Learned estimates of DFT results (not first-principles results).

Calculations on monoclinic Sr2MgIr2 in #15 with ML-r²SCAN yield a predicted band gap of 0.0 eV.

Calculations on the ZrN(100)/1L-antimonene junction with ML-r2SCAN+rVV10 yield a unrelaxed work of separation of 1.4 J/m².

With ML-r²SCAN, we obtain for Ba3Pt8Po in R-3m a formation energy of -0.7 eV per atom.

With ML-r²SCAN, we obtain for Tc in Pt at 650 K a free energy of segregation to grain boundaries of 0.0 eV.